Machine-learning estimates, not calculations

ML-predicted HSE06 hybrid DFT predicts that the arsenic-gallium pair (As_O–Ga_Al) in alpha-aluminium oxide (remark: shallow levels aren't counted) has a transition level below conduction band (0/-1) of 4.56 eV.
ML-predicted HSE06 hybrid DFT predicts that Be on Hf's site next to C on O's site in monoclinic HfO2 [P21/c] (remark: shallow levels aren't counted) has a transition level below conduction band (+4/+2) of 3.44 eV.
ML-predicted HSE06 hybrid DFT predicts that Au on Si's site next to interstitial F in 3C-SiC [F-43m] (remark: shallow levels aren't counted) has a transition level below conduction band (+1/0) of 1.92 eV.
ML-predicted HSE06 hybrid DFT predicts that the lanthanum-lithium pair (La_Ti–Li_Ti) in anatase (titania) (remark: shallow levels aren't counted) has a transition level below conduction band (+1/0) of 2.66 eV.